Machine-learning estimates, not calculations

With ML-estimated DFT-HSE06, we obtain for a defect pair of a nickel-on-zinc substitution and a potassium-on-zinc substitution in ZnSe an E_bind for (K_Zn-Ni_Zn)^2- formed from K_Zn^- + Ni_Zn^- (isolated defects minus complex) of -0.11 eV. Calculations on Mg on Ga's site next to Zr on In's site in InGaZnO4 (P2/m) (an ordered alloy) with estimated DFT-HSE06 yield an E_bind for (Mg_Ga-Zr_In)^+ formed from Mg_Ga^0 + Zr_In^+ (isolated defects minus complex) of 0.13 eV. With ML-predicted DFT-HSE06, we obtain for the Ta-Zr pair (Ta_Hf–Zr_i) in HZO (Pc) (ordered alloy structure) (remark: shallow levels aren't counted) a trap level Et − Ev (+/0) of 4.35 eV. With ML-estimated DFT-HSE06, we obtain for diffusion of the F_As-v_As complex in zinc-blende aluminum arsenide (3+ charge state) a migration barrier of 2.43 eV. With estimated DFT-HSE06, we obtain for Hf on Al's site next to Y on Al's site in alpha-Al2O3 (R-3c) (remark: shallow levels aren't counted) a trap level Et − Ev (-/2-) of 7.95 eV. With surrogate DFT-HSE06, we obtain for the Cr–vacancy pair (Cr_Ge–v_Ge) in diamond-cubic germanium (Fd-3m) (remark: shallow levels aren't counted) a trap depth Ec − Et (-/2-) of 0.4 eV. With ML-DFT-r2SCAN, we obtain for vanadium hopping between interstitial positions in zinc-blende cadmium telluride (2+ charge state) a migration barrier of 0.96 eV. Calculations on As hopping between interstitial positions in bixbyite yttrium(III) oxide (1+ charge state) with ML-predicted DFT-HSE06 yield a migration barrier of 1.12 eV. Calculations on the Y-Na pair (Y_Si–Na_i) in α-quartz silicon dioxide (P3221) with ML-predicted DFT-HSE06 yield an E_bind for (Y_Si-Na_i)^0 formed from Y_Si^- + Na_i^+ (isolated defects minus complex) of 1.41 eV. Calculations on the Cr-Cu pair (Cr_i–Cu_i) in quartz-type germanium oxide with ML-DFT-HSE06 yield an E_bind for (Cr_i-Cu_i)^3+ formed from Cr_i^2+ + Cu_i^+ (isolated defects minus complex) of -0.94 eV. Calculations on substitutional Sn complexed with vanadium in an interstitial position in diamond cubic silicon (Fd-3m) with ML-estimated DFT-HSE06 (remark: shallow levels aren't counted) yield a trap depth Ec − Et (+/0) of 0.12 eV. With estimated DFT-HSE06, we obtain for the Li-Sc pair (Li_Hf–Sc_Hf) in m-hafnium dioxide (remark: shallow levels aren't counted) a trap level Et − Ev (2-/4-) of 2.08 eV. With ML-estimated DFT-HSE06, we obtain for the Ga-F pair (Ga_La–F_i) in rhombohedral lanthanum aluminum oxide (remark: shallow levels aren't counted) a trap level Et − Ev (2+/+) of 0.2 eV. Calculations on the Ge-H pair (Ge_Cu–H_i) in dicopper oxide (Pn-3m) with surrogate DFT-HSE06 yield an E_bind for (Ge_Cu-H_i)^+ formed from Ge_Cu^+ + H_i^0 (isolated defects minus complex) of 0.19 eV. Calculations on the Ga-S pair (Ga_P–S_P) in zinc-blende indium(III) phosphide (F-43m) with ML-predicted DFT-HSE06 yield an E_bind for (Ga_P-S_P)^2+ formed from Ga_P^+ + S_P^+ (isolated defects minus complex) of -0.09 eV. With surrogate DFT-r2SCAN, we obtain for H hopping between interstitial positions in fcc platinum a migration barrier of 0.63 eV.